ML estimates for real and hypothetical materials.

1. erbium copper tungsten oxide ErCuW2O8 (space group P21), v_{Er}: ML-DD-RSH-CAM (remark: further charges may be stable; 4f levels left out) (+/0) level relative to the valence band maximum 0.82 eV
2. AgCu2PSe4 (space group I-42m), Mg_{Cu}: ML-r2SCAN with HSE06 band edges (remark: further charges may be stable) (+/0) level relative to the valence band maximum 1.26 eV
3. Cd2SeS (space group P3m1), In on Cd's site: ML-r2SCAN+rVV10 with HSE06 band edges (remark: further charges may be stable) (+/0) level relative to the valence band maximum 1.69 eV
4. ZnGeO3 (space group R-3), H_{i}: ML-DD-RSH-CAM (remark: further charges may be stable) (+/0) level relative to the valence band maximum 5.81 eV
5. strontium indium oxide Sr2In2O5 (space group C2/m), Zn_{In}: ML-HSE06 hybrid DFT (remark: further charges may be stable) (+/0) level relative to the valence band maximum 0.33 eV
6. hexagonal KLaF4 (space group P-6), La_{F}: ML-HSE06 hybrid DFT (remark: further charges may be stable) (+/0) level relative to the valence band maximum 6.90 eV
7. calcium phosphide CaP2 (space group P43212), O_{P}: ML-HSE06 hybrid DFT (remark: further charges may be stable) (+/0) level relative to the valence band maximum 0.91 eV
8. aluminum vanadium oxide AlV3O9 (space group C2/c), Mn_{V}: ML-HSE06 hybrid DFT (remark: further charges may be stable) (+/0) level relative to the valence band maximum 0.92 eV